Machine-learning estimates, not calculations

[ML-predicted r2SCAN+rVV10] cementite-type Cr3C(010) on hexagonal BeO(10-10) (remark: this method failed a lab check: work of separation): ideal work of separation = 2.7 J m-2
[ML-predicted r2SCAN+rVV10] tetragonal CuAl2(211) on rhombohedral Bi(01-12): ideal work of separation = 1.1 J m-2
[ML-predicted r2SCAN+rVV10] orthorhombic Nb2C(100) on cubic ScSe(100): ideal work of separation = 1.9 J m-2
[ML-predicted r2SCAN+rVV10] monoclinic Pt5Se4(001) on C15 ZrW2(110): ideal work of separation = 3.6 J m-2
[ML-predicted r2SCAN+rVV10] P4/mmm TiAlN2(110) [rock salt (100)] on Ima2 Ba2In2O5(100) (remark: this method failed a lab check: work of separation): ideal work of separation = 2.4 J m-2
[ML-predicted r2SCAN+rVV10] tetragonal ZrSiSe(001) on cubic ZnSe(100) (remark: this method failed a lab check: work of separation): ideal work of separation = 0.3 J m-2
[ML-predicted r2SCAN+rVV10] trigonal TiTe2(0001) on hexagonal perovskite Ba5Nb4O15(0001) (remark: this method failed a lab check: work of separation): ideal work of separation = 0.3 J m-2
[ML-predicted r2SCAN+rVV10] cubic TiIr3(110) on tetragonal MgF2(110) (remark: this method failed a lab check: work of separation): ideal work of separation = 0.8 J m-2